{"formula": "Na6Cu2H18Ir3Pd", "sg": "P21", "xc": "ML-r2SCAN shifted to the HSE06 gap", "refractive index at 589 nm (along c)": 2.36}
{"formula": "tetragonal Pd4Se(100) with a trigonal Sb2Te(0001) overlayer", "xc": "ML-r2SCAN+rVV10", "shortest distance across [Å]": 2.55}